ML estimates for materials that may not exist:

Q: What does ML-r2SCAN+rVV10 give for the (22-1) facet of monoclinic TlAgSi2O6 (C2/c)?
A: The ionisation energy is 6.58 eV.

Task: estimate the ML-r2SCAN result for the (211) facet of cubic LiYRuH6 (F-43m).
Answer: ionisation energy 4.82 eV

Q: What does ML-r2SCAN+rVV10 give for the (010) facet of orthorhombic phosphoryl trifluoride (Pnma)?
A: The ionisation energy is 9.36 eV.

Q: What does ML-r2SCAN give for the (110) facet of monoclinic Na4WO5 (P2_1/c)?
A: The ionisation energy is 4.52 eV.

Q: What does ML-r2SCAN+rVV10 give for the (100) facet of monoclinic BaGdAgS3 (C2/m)?
A: The ionisation energy is 4.82 eV.

Q: What does ML-r2SCAN give for the (001) facet of monoclinic ordered Ba3Sb0.5P1.5 (P2_1/m)?
A: The ionisation energy is 2.36 eV.

Task: estimate the ML-r2SCAN+rVV10 result for the (101) surface of AgCrZrS4 (Cm).
Answer: ionisation energy 5.77 eV

Task: estimate the ML-r2SCAN+rVV10 result for the (110) surface of NiW2O7 (P2/c).
Answer: ionisation energy 8.35 eV

Task: estimate the ML-r2SCAN+rVV10 result for the (100) facet of monoclinic CaCuI3 (P2_1/c).
Answer: ionisation energy 5.79 eV

Task: estimate the ML-r2SCAN result for the (12-38) facet of rhombohedral Na4Sc3CrO8 (R-3m).
Answer: ionisation energy 3.57 eV

Q: What does ML-r2SCAN give for the (021) surface of Cu3TlO6 (Cmmm)?
A: The ionisation energy is 6.29 eV.

Q: What does ML-r2SCAN give for the (013) facet of orthorhombic stannous sulfide (Pnma)?
A: The ionisation energy is 4.88 eV.